Estimates for ideal, clean interfaces

Crystal & Functional & Work of interfacial separation [J m-2] \\
\hline
hexagonal Ti2InN (0001)/cubic Nb3Sn (111) stack & estimated r²SCAN+rVV10 & 3.9 \\
cubic SiGe (110)/tetragonal Ga2Te5 (101) stack & estimated r²SCAN+rVV10 & 1.4 \\